# Approximate values from a learned model for real and hypothetical materials (not simulated directly)

Q: What does ML-r²SCAN give for tetragonal Hf3NbZn4 [#139]?
A: The mean ε2 over 800–2500 nm (interband only, no Drude term) is 32.5.

Q: What does ML-r²SCAN give for tetragonal Ba15Sr5Ca4 [#139]?
A: The mean ε2 over 800–2500 nm (interband only, no Drude term) is 27.1.

Q: What does ML-r²SCAN give for Cu3Si3B2 [P-1]?
A: The mean ε2 over 800–2500 nm (interband only, no Drude term) is 28.9.

Task: estimate the ML-r²SCAN result for cubic Tm6Zn16Al7 [#225].
Answer: mean ε2 over 800–2500 nm (interband only, no Drude term) 50.3

Task: estimate the ML-r²SCAN result for cubic Hf2WCu [#225].
Answer: mean ε2 over 800–2500 nm (interband only, no Drude term) 42.4

Q: What does ML-r²SCAN give for HfZrZn4 [Immm]?
A: The mean ε2 over 800–2500 nm (interband only, no Drude term) is 23.3.

Q: What does ML-r2SCAN+rVV10 give for tetragonal Ba2Rh2SnGa [#99]?
A: The mean ε2 over 800–2500 nm (interband only, no Drude term) is 21.9.

Task: estimate the ML-r²SCAN result for Mg2Ta3Si5Ni4Pt2 [P3m1].
Answer: mean ε2 over 800–2500 nm (interband only, no Drude term) 21.7

Task: estimate the ML-r²SCAN result for Ti2Mg4Cu5 [P-1].
Answer: mean ε2 over 800–2500 nm (interband only, no Drude term) 45.4

Q: What does ML-r²SCAN give for monoclinic Ca4Cu2Co3 [#12]?
A: The mean ε2 over 800–2500 nm (interband only, no Drude term) is 30.0.

Task: estimate the ML-r²SCAN result for Sc4SnCSb [Cmcm].
Answer: mean ε2 over 800–2500 nm (interband only, no Drude term) 16.6

Task: estimate the ML-r²SCAN result for monoclinic TaTi2Ga3C [#12].
Answer: mean ε2 over 800–2500 nm (interband only, no Drude term) 32.1

Task: estimate the ML-r²SCAN result for tetragonal CsRaEuAsRuF4 [#129].
Answer: mean ε2 over 800–2500 nm (interband only, no Drude term) 1.5

Task: estimate the ML-r²SCAN result for tetragonal Mn2Pd3PtSb4 [#115].
Answer: mean ε2 over 800–2500 nm (interband only, no Drude term) 37.9

Task: estimate the ML-r²SCAN result for tetragonal BaRu2Ir2B [#123].
Answer: mean ε2 over 800–2500 nm (interband only, no Drude term) 38.7

Task: estimate the ML-r²SCAN result for tetragonal MgFe4Zn2Ge [#123].
Answer: mean ε2 over 800–2500 nm (interband only, no Drude term) 37.8

Q: What does ML-r2SCAN+U give for MnAl2O6 [P42/mnm]?
A: The mean ε2 over 800–2500 nm (interband only, no Drude term) is 4.5.

Q: What does ML-r²SCAN give for tetragonal Fe4NiZn5 [#123]?
A: The mean ε2 over 800–2500 nm (interband only, no Drude term) is 30.8.

Task: estimate the ML-r²SCAN result for CaCuHAl5 [Imm2].
Answer: mean ε2 over 800–2500 nm (interband only, no Drude term) 28.5

Q: What does ML-r²SCAN give for orthorhombic SrCu6Al [#71]?
A: The mean ε2 over 800–2500 nm (interband only, no Drude term) is 43.6.

Q: What does ML-r²SCAN give for tetragonal ordered CaGa2Si1.75Ge0.25 [#97]?
A: The mean ε2 over 800–2500 nm (interband only, no Drude term) is 28.0.

Q: What does ML-r²SCAN give for Zr2AlNi12Ge6 [Cmcm]?
A: The mean ε2 over 800–2500 nm (interband only, no Drude term) is 44.1.

Task: estimate the ML-r²SCAN result for tetragonal Sc2Sn3PdRuRh5 [#123].
Answer: mean ε2 over 800–2500 nm (interband only, no Drude term) 35.8

Task: estimate the ML-r²SCAN result for Zr6Pt2Pb [I4/mcm].
Answer: mean ε2 over 800–2500 nm (interband only, no Drude term) 46.2

Task: estimate the ML-r²SCAN result for orthorhombic Sc6NiRh2 [#69].
Answer: mean ε2 over 800–2500 nm (interband only, no Drude term) 34.1

Task: estimate the ML-r²SCAN result for rhombohedral Sc3Ni4 [#148].
Answer: mean ε2 over 800–2500 nm (interband only, no Drude term) 45.6

Task: estimate the ML-r²SCAN result for tetragonal Hf2Rh5AlB2 [#127].
Answer: mean ε2 over 800–2500 nm (interband only, no Drude term) 23.5

Q: What does ML-r²SCAN give for monoclinic Ca2HfNbC4 [#10]?
A: The mean ε2 over 800–2500 nm (interband only, no Drude term) is 15.3.

Q: What does ML-r²SCAN give for Ca2Ni2Al [Immm]?
A: The mean ε2 over 800–2500 nm (interband only, no Drude term) is 27.3.

Q: What does ML-r²SCAN give for hexagonal Ba4Sr6Ge3Au [#187]?
A: The mean ε2 over 800–2500 nm (interband only, no Drude term) is 14.4.

Q: What does ML-r²SCAN give for orthorhombic BaCoSi [#62]?
A: The mean ε2 over 800–2500 nm (interband only, no Drude term) is 21.9.

Q: What does ML-r²SCAN give for ZrLi3In2C2 [P3m1]?
A: The mean ε2 over 800–2500 nm (interband only, no Drude term) is 24.6.